A fitted model's guesses for known or invented materials:

With ML-r2SCAN meta-GGA, we obtain for Ba3SrLa3ScTe10 [Pna2_1] a mean electron mass of 0.9 m_e.

With ML-r2SCAN+rVV10, we obtain for C7H5NO5Pb [P2_1/c] a mean electron mass of 4 m_e.

With ML-r2SCAN meta-GGA, we obtain for Sr3Cu4Au2O6 [C2] a mean electron mass of 1.0 m_e.

With ML-r2SCAN+U, we obtain for Sr3Sc2MoO9 [P-3m1] a mean electron mass of 1.3 m_e.

With ML-r2SCAN+rVV10, we obtain for La4N2Te2Se [C2/m] a mean electron mass of 0.8 m_e.

Calculations on PrZrCl7 [C2/m] with ML-r2SCAN+rVV10 yield a mean electron mass of 3 m_e.

With ML-r2SCAN meta-GGA, we obtain for CaDyAuS3 [Cmcm] a mean electron mass of 0.7 m_e.

With ML-r2SCAN meta-GGA, we obtain for Li4SiOsO6 [C2] a mean electron mass of 7 m_e.

Calculations on TeS [P-1] with ML-r2SCAN+rVV10 yield a mean electron mass of 0.4 m_e.

Calculations on KRb3Gd3DyTe8 [R-3m] with ML-r2SCAN+rVV10 yield a mean electron mass of 0.7 m_e.

Calculations on KCuPbO3 [Cmcm] with ML-r2SCAN meta-GGA yield a mean electron mass of 0.8 m_e.

With ML-r2SCAN+rVV10, we obtain for TiAlTe4Mo4Se4 [R32] a mean electron mass of 4 m_e.

With ML-r2SCAN+U, we obtain for BaTiF6 [Cmmm] a mean electron mass of 13 m_e.

With ML-r2SCAN meta-GGA, we obtain for HgAs2O6 [P-31m] a mean electron mass of 0.24 m_e.

With ML-r2SCAN meta-GGA, we obtain for Na2Fe(OH)4Cl [P4/nmm] a mean electron mass of 30 m_e.

With ML-r2SCAN+rVV10, we obtain for TlAsO2 [P2_1/c] a mean electron mass of 0.7 m_e.